1. Ho₂BeS₄ [Fd-3m, No. 227]: ML-r2SCAN and r2SCAN+rVV10 clamped-ion dielectric permittivity ε(∞) 5.90
2. AcLaPbBr₈ [C2/m, No. 12]: ML-r2SCAN+rVV10 and HSE06 clamped-ion dielectric permittivity ε(∞) 3.72
3. Cs₂Ca₂(CO₃)₃ [I2₁3, No. 199]: ML-hybrid DFT (HSE06) clamped-ion dielectric permittivity ε(∞) 2.48
4. NaTlTcBr₆ [P2₁, No. 4]: ML-r2SCAN and r2SCAN+rVV10 clamped-ion dielectric permittivity ε(∞) 4.49
5. Ca₆ZrSe₈ [Fm-3m, No. 225]: ML-DFT (r2SCAN) r2SCAN electronic dielectric constant 5.39
6. Yb₃HoV₃AsO₁₆ [P3₁, No. 144]: ML-hybrid DFT (HSE06) clamped-ion dielectric permittivity ε(∞) 3.88
7. Rb₁₆Y₉Ho₃Sc₄S₃₂ [R-3m, No. 166]: ML-r2SCAN and r2SCAN+rVV10 clamped-ion dielectric permittivity ε(∞) 4.65
8. MgP2O6 [C2/c]: ML-hybrid DFT (HSE06) clamped-ion dielectric permittivity ε(∞) 2.44
9. RbSeO₂F [P-1, No. 2]: ML-DFT (r2SCAN) clamped-ion dielectric permittivity ε(∞) 2.48
10. Cs₃BAs₂ [C2/c, No. 15]: ML-r2SCAN and r2SCAN+rVV10 clamped-ion dielectric permittivity ε(∞) 4.52
11. Zr3MoO8 [P-43m]: ML-DFT (r2SCAN) r2SCAN electronic dielectric constant 6.06
12. VSn₆WO₁₈ [P-6, No. 174]: ML-HSE06, on the structure from r2SCAN+U clamped-ion dielectric permittivity ε(∞) 4.41
13. GaIrWO6 [P42nm]: ML-r2SCAN and HSE06 clamped-ion dielectric permittivity ε(∞) 6.54
14. Cs₂CdSnTe₄ [C2/c, No. 15]: ML-hybrid DFT (HSE06) clamped-ion dielectric permittivity ε(∞) 5.67
15. KLiMgBeAs₂ [Cmc2₁, No. 36]: ML-HSEsol clamped-ion dielectric permittivity ε(∞) 6.54
16. HoOBr [Pnma]: ML-DFT (r2SCAN) clamped-ion dielectric permittivity ε(∞) 3.80